However they are worded, all statements below give machine-learned estimates of the named method's results, not calculations or measurements. Some random noise has been added.

For a system consisting of a complex of Sc at an interstitial site and the O_i defect at nearest-neighbour separation in Sc2O3, the estimated HSE06 defect-pair binding energy (all species neutral, positive for attraction) is 5.4 eV.
Checked the estimated r2SCAN+rVV10 relaxed separation work (lower of the values for leaving the impurity on the film or on the substrate) for the Cr(110)/GeO2(110) (rutile structure) interface with 0.17 ML of Cl (remark: this method failed a lab check: a work of adhesion's change between two substrates) and got about 0.3 J/m2.
Method: estimated HSE06; property: interstitial trapping energy (energy before capture minus energy after, neutral charge states throughout); structure: a vacant site bordered by four B in substitutional positions in Ge (Fd-3m) with an interstitial H atom attached; value: 3.1 eV.
With estimated r2SCAN, the dopant segregation energy (positive if the dopant prefers the semiconductor interior to every interface site) for As at a site normally held by Si located at the Si(001)/TiAl boundary (remark: an idealized interface) is about -0.25 eV.
In this work, the complex binding energy (sum of the two neutral formation energies minus that of the neutral pair) for the first-neighbour pair formed by the Ag-on-Si substitution and the Zn_i defect in SiGe at the estimated HSE06 level is 1.9 eV.
The estimated HSE06 result for the binding energy (energy released when two neutral defects form a neutral pair) of a pair of adjacent defects in germanium comprising an interstitial Al atom and an interstitial Pt atom is 1.2 eV.
The entry for interstitial B at the plane of contact between Nb3Pt (relaxed from COD 1538015) and Si(110) (remark: an idealized interface) records the estimated r2SCAN dopant segregation energy as -4.26 eV.
When an interface holding S at a dose of 1.3e15 cm^-2 between In(101) and tetragonal zirconia-type ZrO2(001) (remark: not checked against measurements) is treated with estimated r2SCAN, the relaxed separation work (lower of the values for leaving the impurity on the film or on the substrate) is about 0.21 J/m².
The value we adopt for the estimated HSE06 pair binding strength (energy by which the neutral pair lies below its separate neutral constituents) of interstitial Nb as a nearest neighbour of B on the Hf sublattice in monoclinic HfO2 is about 6.67 eV.
Estimated r2SCAN | one Cr atom in an interstitial position placed at the Ir-on-Si(001) interface (remark: an idealized interface) | segregation energy (energy change on moving the dopant from inside the semiconductor to its most stable interface site) | -2.1 eV
For the neutral complex binding energy of substitutional Ba on the Y site with an extra F atom between lattice sites as its nearest neighbour in bixbyite Y2O3, estimated HSE06 yields 0.31 eV.
Next is a defect pair in Si with one Ru atom in an interstitial position next to one Cu atom in an interstitial position, where estimated HSE06 puts the association energy (energy released on pairing, with all species neutral) at 0.8 eV.
